Estimated by a model fitted to DFT

Within ML-r2SCAN, Bi migration by the vacancy mechanism in SiC (F-43m) (3C, on C's site, paired with a vacancy of C, charge -1) is found to have a migration energy of 5.24 eV. Within ML-predicted r2SCAN, Mn_Ge bound to a nearest-neighbour Ge vacancy carrying total charge 0 in Ge (Fd-3m) (diamond-cubic) is found to have a migration enthalpy of 0.87 eV. Sb_int^+5 in ZrO2 (P42/nmc) (tetragonal) was studied in ML-predicted r2SCAN, where its energy barrier for diffusion (excluding formation) equals 2.91 eV. Within surrogate HSE06, a complex of an iron atom at an interstitial site and an iron interstitial in diamond cubic Si (Fd-3m) is found to have a charge-conserving binding energy for Fe_i(+1) + Fe_i(+1) → Fe_i–Fe_i(+2) of 0 eV. Within ML-predicted HSE06, the As_Hf-C_O pair in ferroelectric orthorhombic HfO2 is found to have a binding energy (positive if they attract) (As_Hf(+1) + C_O(+2) → As_Hf–C_O(+3)) of 2.75 eV. Interstitial Li paired with one Fe atom in an interstitial position at nearest-neighbour distance in wurtzite ZnO was studied in ML-estimated HSE06, where its binding energy for Fe_i(+1) + Li_i(+1) → Fe_i–Li_i(+2) equals -0.38 eV. Within ML-predicted HSE06, Na on the Ga sublattice paired with one Se atom in place of a host O atom at nearest-neighbour distance in InGaZnO4 (P2/m) (an ordered alloy) (remark: shallow levels aren't counted) is found to have a -1/-2 level relative to the VBM of 1.95 eV. C on O's site next to interstitial Cl in wurtzite BeO (P63mc) was studied in ML-predicted HSE06, where its binding energy evaluated at mid-gap equals 4.5 eV.